Within ML-DFT (r2SCAN), a neutral C vacancy in Zr6In2C5 in R-3m (C-rich) is found to have a defect formation enthalpy ΔH_f of 1.89 eV.